{"compound": "Ta6CN2", "space_group": "P-31m", "system": "(10-12) surface", "method": "ML-r²SCAN", "surface formation energy [J m⁻²]": 3.10}